{"formula": "cubic FeInCr4Se8 (100) surface", "sg": "F-43m", "xc": "ML-r²SCAN", "adsorption energy of OH by r2SCAN [eV]": -0.3}